Rh4La8AsSe3 in R-3m was studied in ML-r2SCAN+rVV10, where its ΔEf equals -1.40 eV per atom. Within ML-r2SCAN+rVV10, a LiI(110)/BaS(100) stack (remark: this method failed a lab check) is found to have an interfacial work of separation of 0.43 J m⁻². Within ML-DFT (r2SCAN), Zr2HfN in Cmc21 is found to have an electrical resistivity at 300 K of 61 μΩ-cm. Within ML-r2SCAN with HSE06 band edges, the point defect Mn_{Mg} in MgNa2H4 in I4/mmm (remark: further charges may be stable) is found to have an acceptor ionization energy (−/0) of 4.57 eV. a SrHfO3/PbHfO3 heterostructure, pseudomorphic on BaHf0.75Ti0.25O3(001) was studied in an ML model of a dielectric-dependent hybrid + spin-orbit coupling (remark: this method failed a lab check), where its conduction band offset ΔEc (positive if lower in SrHfO3) equals -1.72 eV. Within ML-r2SCAN with HSE06 band edges, GdSi on 6H-SiC(000-1) (remark: this method failed a lab check; 4f levels left out) is found to have an electron Schottky barrier of 2.09 eV. Within ML-HSE06 + spin-orbit coupling, a HgMgTe (Hg content 37.5%)/Hg0.375Mg0.625S0.4375Te0.5625 heterostructure, pseudomorphic on Zn0.125Cd0.875Te(001) (remark: this method failed a lab check) is found to have a valence band offset ΔEv (positive if lower in Hg0.375Mg0.625S0.4375Te0.5625) of 0.12 eV. Sn3Ga2In3 in P63/mmc was studied in ML-r2SCAN, quasi-harmonic to first order, where its r2SCAN-calculated average linear thermal expansivity at T = 300 K equals 21.5 ppm/°C. SbI2Cl in P1 was studied in ML-r2SCAN+rVV10, where its effective mass of holes equals 1.74 m₀. Ru4Sn16RbK7 in I4/mcm was studied in ML-DFT (r2SCAN) (remark: without LO-TO splitting), where its highest-frequency Γ mode without LO–TO splitting equals 234 cm^-1. Mn6TiMgO14 in P1 was studied in ML-r2SCAN+U and HSE06, where its total (electronic + ionic) dielectric constant equals 13.4. Within ML-r2SCAN+rVV10, a Na(100)/NiSi2(111) stack (remark: this method failed a lab check) is found to have an interfacial work of separation of 1.23 J m⁻². Within ML-r2SCAN with hybrid band edges, a-La0.7B0.3O1.09N0.27 on GaN (remark: a learned potential made the glass; this method failed a lab check) is found to have a conduction-band offset ΔEc (La0.7B0.3O1.09N0.27 relative to GaN) of 1.61 eV. monolayer PdSe2 on Ti3C2Cl2 was studied in ML-r2SCAN+rVV10, where its unrelaxed separation energy per unit area equals 0.21 J m⁻². Diffusion of interstitial gadolinium in Ni3Gd4O8 in I4/mmm (ion charge: 3, path: the easiest) was studied in ML-r2SCAN+U on a learned potential's paths, where its migration energy ΔEm equals 3.19 eV. VNi3 on top of InP(100) was studied in ML-DFT (r2SCAN), where its interfacial energy equals 0.34 J m⁻².